README: all listed values are machine-learned estimates of what the stated method would give and should not be cited as calculations or measurements. Some random noise has been added.

For a system consisting of a film of CuPd (110) on fluorite-type PbF2 (111) with 5.0 atoms of boron per square nanometre at the interface (remark: not checked against measurements), the estimated DFT-r2SCAN relaxed separation work (lower of the values for leaving the impurity on the film or on the substrate) is about 0.7 J m⁻².
The estimated DFT-HSE06 prediction for the binding energy (positive if they attract) (between neutral defects) of vanadium on In's site next to interstitial W in zinc-blende InP (F-43m) is about 1.83 eV.
With estimated DFT-r2SCAN, the relaxed separation energy per unit area for CrB-type TaB (111) coated with RuAl (110), with 4.9e14 atoms/cm² of fluorine at the boundary (remark: not checked against measurements) is about 1.9 J m⁻².
For the E_b (positive means attraction) for neutral pair from neutral constituents for a substitutional Pt dopant neighboring a substitutional Fe dopant in diamond-cubic germanium (Fd-3m), the estimated DFT-HSE06 value is 0.63 eV.
System: niobium at an interstitial site at the junction of Ir2Si and Si (110) (remark: an idealized interface); functional: estimated DFT-r2SCAN; minimum segregation energy (interface minus semiconductor interior, at the most favourable site): -2.5 eV.
The estimated DFT-HSE06 total binding energy (neutral cluster relative to all its separate neutral parts, positive if bound) for the vacancy-dopant cluster Te3GaV in diamond cubic silicon (Fd-3m) is 9.8 eV.
Turning to one boron atom in an interstitial position at the buried interface of TiAl-covered Si (110) (remark: an idealized interface), the estimated DFT-r2SCAN interface segregation energy (lowest-energy interface site minus semiconductor bulk site) amounts to -3.6 eV.
Estimated DFT-HSE06 predicts the defect-defect binding energy for a complex of tellurium on the Se sublattice and fluorine on the Se sublattice at nearest-neighbour separation in single-layer WSe2 (remark: all defects neutral) to be 0.8 eV.
For the relaxed separation work (lower of the values for leaving the impurity on the film or on the substrate) for CrB-type NbB (111) coated with Nb (110), with oxygen at a coverage of 0.44 ML at the boundary (remark: not checked against measurements), the estimated DFT-r2SCAN value is about 3.4 J m⁻².
If estimated DFT-r2SCAN is used for interstitial tantalum at the interface of a-Al0.6Nd0.4O1.5 on Si (001) (remark: an idealized interface; a learned potential made the glass), the resulting segregation energy (negative when the best interface site is more stable than a site inside the semiconductor) is -0.21 eV.
Entry for Ti on Be's site next to interstitial O in wurtzite BeO (P63mc): estimated DFT-HSE06 binding energy E$_{b}$ for neutral defects (positive means attraction) = about 4.9 eV.
